# ML estimates for known or invented materials

With ML-DD-RSH-CAM, we obtain for Mg substituting for Ca in CAS2 in P-1, No. 2 (remark: further charges may be stable) a transition level above valence band (+1/0) of 2.20 eV.